Machine-learning estimates, not calculations

Within estimated HSE06, the Cl_i defect adjacent to substitutional Sn on the Al site in wurtzite AlN (remark: shallow levels aren't counted) is found to have a thermodynamic +2/+1 level above the valence band of 2.41 eV.